Estimates, from a fitted model

For each compound: ML-estimated energy of formation [eV/atom]; ML-estimated bulk modulus [GPa]
RbHgCl3: -1.41 26
Li2Sn3Cl14: -1.33 12
NbAlH8: 0.04 25
Hg2Bi: -0.01 40
La0.15Gd0.85CoO2.968: -2.61 180
In4Sn7: -0.04 44
SrSeCl4: -1.57 23
VRu2: -0.13 260